Surrogate-model predictions

{"compound": "cubic Co2MnSi(111)/orthorhombic BaZnOS(110) interface", "method": "estimated r²SCAN+rVV10", "remark": "this method failed a lab check: work of separation", "work of separation [J/m²]": 2.11}
{"compound": "cubic CoAl(110)/orthorhombic Nb3B4(001) interface", "method": "estimated r²SCAN+rVV10", "work of separation [J/m²]": 4.19}